Calculated results with some random noise added

The complex formed by a sulfur-for-oxygen substitution and a tin-for-gallium substitution in monoclinic gallia was studied in approximate DFT-HSE06 (remark: S_O–Sn_Ga(+5) may not be converged; S_O(+4) may not be converged; the host may rearrange around S_O(+4)), where its binding energy of the complex for (S_O-Sn_Ga)[5+] formed from S_O[4+] + Sn_Ga[+] (> 0 is attractive) equals -2.14 eV.
Si on Y's site next to a vacancy of O in cubic Y2O3 [Ia-3] was studied in approximate DFT-HSE06, where its binding energy of the complex for (Si_Y-V_O)[+] formed from Si_Y[+] + V_O[0] (> 0 is attractive) equals 0.86 eV.
Within approximate DFT-HSE06, the complex formed by a nitrogen-for-oxygen substitution and a strontium-for-hafnium substitution in monoclinic HfZrO4 (hafnium zirconate) [Pc] (an ordered alloy) is found to have a binding energy of the complex for (N_O-Sr_Hf)[0] formed from N_O[2+] + Sr_Hf[2−] (> 0 is attractive) of 0.63 eV.
Within approximate DFT-HSE06, the complex formed by a lanthanum-for-zirconium substitution and a nitrogen-for-oxygen substitution in m-zirconium oxide (remark: the host may rearrange around La_Zr–N_O(+5); La_Zr–N_O(+5) may not be converged) is found to have a binding energy of the complex for (La_Zr-N_O)[5+] formed from La_Zr[0] + N_O[5+] (> 0 is attractive) of 1.42 eV.
The complex formed by a carbon antisite on the silicon site and a titanium-for-silicon substitution in 4H-carborundum [P63mc] was studied in approximate DFT-HSE06, where its binding energy of the complex for E_F at the VBM (> 0 is attractive) equals 0.13 eV.
Within approximate DFT-HSE06, C on O's site next to interstitial F in α-quartz SiO2 [P3221] (remark: C_O–F_i(+3) can rearrange into a lower defect; C_O–F_i(+3) may not be converged; C_O–F_i can rearrange into a lower defect; the host may rearrange around C_O–F_i(+3); F_i(+1) can rearrange into a lower defect; F_i can rearrange into a lower defect) is found to have a binding energy of the complex for (C_O-F_i)[3+] formed from C_O[2+] + F_i[+] (> 0 is attractive) of 4.5 eV.
S on P's site next to a vacancy of P in zinc-blende GaP [F-43m] was studied in approximate DFT-HSE06 (remark: the host may rearrange around S_P–v_P(0); S_P–v_P can rearrange into a lower defect; v_P can rearrange into a lower defect), where its binding energy of the complex for neutral defects (> 0 is attractive) equals 2.02 eV.
Fe on Ga's site next to Sc on Ga's site in wurtzite GaN [P63mc] was studied in approximate DFT-HSE06, where its binding energy of the complex for (Fe_Ga-Sc_Ga)[+] formed from Fe_Ga[0] + Sc_Ga[0] + h⁺ (> 0 is attractive) equals 0.28 eV.
Mg on Hf's site next to Zr on Hf's site in monoclinic HfO2 [P21/c] was studied in approximate DFT-HSE06, where its binding energy of the complex for (Mg_Hf-Zr_Hf)[0] formed from Mg_Hf[0] + Zr_Hf[0] (> 0 is attractive) equals 0.11 eV.
Within approximate DFT-HSE06, the complex formed by a carbon-for-arsenic substitution and a nitrogen-for-arsenic substitution in GaAs (gallium(III) arsenide) is found to have a binding energy of the complex for E_F at the CBM (> 0 is attractive) of -0.33 eV.
The complex formed by a carbon-for-silicon substitution and the fluorine interstitial in zinc-blende SiGe [F-43m] (an ordered alloy) was studied in approximate DFT-HSE06 (remark: C_Si–F_i(-1) can rearrange into a lower defect; C_Si(0) can rearrange into a lower defect; F_i can rearrange into a lower defect), where its binding energy of the complex for (C_Si-F_i)[−] formed from C_Si[0] + F_i[−] (> 0 is attractive) equals 0.21 eV.
Cl on S's site next to Nb on W's site in 2H-WS2 [P63/mmc] was studied in approximate DFT-HSE06, where its binding energy of the complex for neutral defects (> 0 is attractive) equals 2.05 eV.
The complex formed by a silicon-for-indium substitution and a silicon-for-indium substitution in CuAu-I ordered InGaAs2 (an ordered alloy) was studied in approximate DFT-HSE06, where its binding energy of the complex for neutral defects (> 0 is attractive) equals -0.19 eV.
Ge on La's site next to Ge on La's site in hexagonal La2O3 [P-3m1] was studied in approximate DFT-HSE06, where its binding energy of the complex for (Ge_La-Ge_La)[2+] formed from Ge_La[+] + Ge_La[+] (> 0 is attractive) equals -0.12 eV.
Within approximate DFT-HSE06, the complex formed by a carbon-for-aluminum substitution and a lanthanum-for-aluminum substitution in α-aluminium oxide (remark: C_Al–La_Al(-5) can rearrange into a lower defect; C_Al–La_Al(-5) has rearranged away from the named sites; the host may rearrange around C_Al–La_Al(-5); C_Al–La_Al(-5) may not be converged; the host may rearrange around C_Al(-3)) is found to have a binding energy of the complex for (C_Al-La_Al)[5−] formed from C_Al[3−] + La_Al[0] + 2 e⁻ (> 0 is attractive) of 3.67 eV.
Within approximate DFT-HSE06, Sc on Mg's site next to a vacancy of O in MgO [Fm-3m] is found to have a binding energy of the complex for (Sc_Mg-V_O)[0] formed from Sc_Mg[0] + V_O[0] (> 0 is attractive) of 0.33 eV.